Pm-3m BaNbO3(100) on F-43m InP(100), fit 2 was studied in ML-r2SCAN+rVV10 (remark: this method failed a lab check), where its ideal work of separation (W_sep) equals 1.46 J m-2.